orthorhombic FeGa2Sn intermetallic (space group Amm2) by ML-DFT-r2SCAN → predicted E_gap 0.0 eV
rhombohedral Ag2ZnO2 (silver zinc oxide) (space group R3) by ML-DFT-HSE06 → optical dielectric constant 5.4
amorphous Mn2Y2O5 on 4H-SiC by ML-r2SCAN with hybrid band edges (remark: a learned potential made the glass; this method failed a lab check) → conduction band offset (CBO, Mn2Y2O5 minus 4H-SiC) -0.2 eV
BaPbO3 (121)/Se (10-10) by ML-r2SCAN+rVV10 with HSE06 band edges → VBM of BaPbO3 relative to Se -1.1 eV